Properties predicted by machine learning for real and hypothetical materials (not simulated directly).

We ran ML-r2SCAN on a-(SiO<sub>2</sub>)<sub>0.802</sub>(Sc<sub>2</sub>O<sub>3</sub>)<sub>0.09</sub>(Al<sub>2</sub>O<sub>3</sub>)<sub>0.072</sub>(B<sub>2</sub>O<sub>3</sub>)<sub>0.036</sub> (remark: a learned potential made the glass) and found that its static dielectric constant is 5.41.

When a film of WC on BeTe (001) is calculated with ML-r2SCAN, the interface energy is 2.83 J/m².

We ran ML-r2SCAN+rVV10 on La<sub>7</sub>SnAs<sub>6</sub>SeS (Cm) and found that its bulk modulus is 68 GPa.

When Al<sub>3</sub>CrN<sub>4</sub> (P6<sub>3</sub>/mmc) is calculated with ML-r2SCAN, quasi-harmonic to first order, the mean linear thermal expansion at 300 K by r2SCAN is 5.6 10⁻⁶/K.